# Neural-network predictions (not first-principles results)

SrCaTa4F24 (R-3) by ML-r²SCAN+rVV10 => hole effective mass mp* 32 m_e
monoclinic ThVS4Br (C2/m) by ML-r2SCAN => hole effective mass mp* 1.5 m_e
C18H14IN3 (P-1) by ML-r²SCAN+rVV10 => hole effective mass mp* 7 m_e
monoclinic CePNO6F2 (C2/m) by ML-r²SCAN+rVV10 => hole effective mass mp* 6 m_e
PbAgO3F (P21/m) by ML-r2SCAN => hole effective mass mp* 2.5 m_e
TiBi2O5 (Pm) by ML-r2SCAN => hole effective mass mp* 1.8 m_e
Ba12Y6WN16 (I-4) by ML-r2SCAN => hole effective mass mp* 2.8 m_e
monoclinic PuS2Br2 (C2/m) by ML-r²SCAN+rVV10 => hole effective mass mp* 7 m_e
monoclinic C12H11BrO2 (P21) by ML-r²SCAN+rVV10 => hole effective mass mp* 8 m_e
monoclinic Na2Tl2B10O17 (C2/c) by ML-r2SCAN => hole effective mass mp* 7 m_e
monoclinic C9H8N2O (P21) by ML-r²SCAN+rVV10 => hole effective mass mp* 7 m_e
monoclinic Tl2TeS4 (C2/m) by ML-r²SCAN+rVV10 => hole effective mass mp* 0.5 m_e
orthorhombic BaNd2S4 (Pnma) by ML-HSE06 => hole effective mass mp* 1.1 m_e
monoclinic SrLaCrRuO6 (Pc) by ML-r²SCAN+U => hole effective mass mp* 4 m_e
monoclinic Sr4B8TeO19 (Cc) by ML-r2SCAN => hole effective mass mp* 17 m_e
RbCs5H6 (P21/c) by ML-r2SCAN => hole effective mass mp* 1.1 m_e
monoclinic HfTi2Ag8P4S18 (Cm) by ML-r2SCAN => hole effective mass mp* 2.8 m_e
rhombohedral BaSO3 (barium sulfite) (R3c) by ML-r2SCAN => hole effective mass mp* 2.6 m_e
Tl3SnCd2F9 (Cm) by ML-r2SCAN => hole effective mass mp* 2.6 m_e
orthorhombic RbTiTaO5 (Pnma) by ML-r2SCAN => hole effective mass mp* 5 m_e
triclinic ordered KRb1.5Na1.5GaTe1.5Se3.5 (P-1) by ML-r²SCAN+rVV10 => hole effective mass mp* 2.2 m_e
orthorhombic ZnReO3 (Pnma) by ML-r2SCAN => hole effective mass mp* 2.0 m_e
monoclinic Li5Fe2AlO8 (C2) by ML-r²SCAN+U => hole effective mass mp* 5 m_e
hexagonal SrWSiN4 (P63) by ML-HSE06 with spin-orbit coupling where it matters, averaged at 300 K, over all directions => HSE06 mean hole effective mass mh* 2.2 m_e